A fitted model's guesses (not calculations)

When Au4La3Ca3 (space group Amm2) is calculated with ML-r2SCAN, the ε″ (interband, 1.5 eV) is 21.5.